Values estimated by a neural network for real and hypothetical materials (not simulated directly).

Within ML-r2SCAN meta-GGA, Mg3RuO6 [R3] is found to have a mean linear CTE at 300 K of 9.0 ppm/K.